ML estimates for known or invented materials (not simulated directly).

Task: estimate the ML-HSE06+SOC result for Ge/GaAs0.5Sb0.5 on GaAs(001) (remark: this method failed a lab check).
Answer: conduction band offset ΔEc (positive if lower in Ge) 0.16 eV

Q: What does ML-r2SCAN and HSE06 give for tetragonal WAl2O6 (space group P42/mnm, tetragonal)?
A: The static εr is 20.2.